# A fitted model's guesses (not first-principles results)

With ML-r2SCAN+rVV10, we obtain for SnCsGeSiP3 [C2/m] a shear modulus G of 12.8 GPa.
Calculations on PtZn38GeAs40 [Pm] with ML-HSE06 yield a predicted band gap of 0.07 eV.
Calculations on the interface of ZnSe0.6875Te0.3125 with In0.875Al0.125As on InAs0.625P0.375(001) with ML-HSE06 + spin-orbit coupling (remark: this method failed a lab check) yield a CBO (In0.875Al0.125As − ZnSe0.6875Te0.3125) of -0.69 eV.
Calculations on Sb3Mn2O6At [P1] with ML-r2SCAN+U+rVV10 yield a compression modulus of 33.2 GPa.
Calculations on Li in an interstitial position (Li_i) in ordered Hg0.5Cd0.5S [Pna21] (in the growth regime where the defect forms most readily) with ML-r2SCAN+rVV10 with HSE06 band edges (remark: further charges may be stable) yield a defect formation energy at mid-gap of 0.00 eV.
With ML-r2SCAN+rVV10, we obtain for Ru5Li4S12 [P-1] a shear modulus G of 46.3 GPa.
Calculations on Th3Ga12Ni7Ag3Pt5 [Amm2] with ML-r2SCAN yield an ωp of 3.30 eV.
With ML-r2SCAN, we obtain for the (010) surface of Sn2ZrSe4 [Pbam] an adsorption energy of CO calculated with the r²SCAN functional of -0.20 eV.